{"formula": "amorphous Al69Mg24Ta7 oxide", "xc": "an ML model of a learned potential", "density [g/cm^3]": 3.5}
{"formula": "(Al2O3)0.695(SrO)0.305 glass", "xc": "an ML model of a learned potential", "density [g/cm^3]": 3.2}